Estimates for ideal, clean interfaces

[surrogate r²SCAN+rVV10] Pm-3m YPd3(100)/Fm-3m TiC(100) junction: W_sep = 2.46 J/m²
[surrogate r²SCAN+rVV10] R-3m PtCoO2(01-12)/Cmcm SrSn(010) junction: W_sep = 1.48 J/m²
[surrogate r²SCAN+rVV10] P4/mmm TaRu(101)/Pnma IrSi(101) junction: W_sep = 4.55 J/m²